Output of a DFT surrogate for possibly hypothetical materials (not simulated directly):

When the (10-10) surface of KSnP (P63mc) is calculated with an ML model of the study of adsorption in HSE06 (starting from r2SCAN+rVV10's structures), the HSE06 adsorption energy of CO is -0.36 eV.